# Output of a DFT surrogate (not simulated directly)

Q: What does ML-r²SCAN give for Na<sub>31</sub>MnO<sub>8</sub>SeCl<sub>15</sub> [P2, No. 3]?
A: The Young's modulus is 45 GPa.

Task: estimate the ML-r²SCAN result for CaLaPtGa [Amm2, No. 38].
Answer: lowest plasma frequency 2.8 eV

Q: What does ML-r²SCAN give for NiRhGe<sub>2</sub> [Pmn2<sub>1</sub>, No. 31]?
A: The cohesive energy is 4.9 eV/atom.

Task: estimate the ML-r²SCAN result for Yb<sub>2</sub>Ho<sub>3</sub>Bi<sub>5</sub>Pt<sub>5</sub> [P1, No. 1].
Answer: bulk over shear modulus 2.5

Task: estimate the ML-HSE06 with spin–orbit coupling result for an AlAs<sub>1−x</sub>P<sub>x</sub> (x = 0.5625)/Si<sub>1−x</sub>Ge<sub>x</sub> (x = 0.875) heterostructure, strained to ZnSe (001).
Answer: estimated first layer's gap 1.9 eV

Task: estimate the ML-r²SCAN result for Na<sub>2</sub>AgTiCl<sub>6</sub> [P-31c, No. 163].
Answer: cohesive energy 3.4 eV/atom

Task: estimate the ML-HSE06 result for GeAgF4 [I4/mcm].
Answer: estimated least direct gap 3.1 eV

Q: What does ML-r²SCAN+rVV10 shifted to the HSE06 gap give for Tl2PbPaCl8 [Pmmm]?
A: The birefringence at 589 nm is 0.03.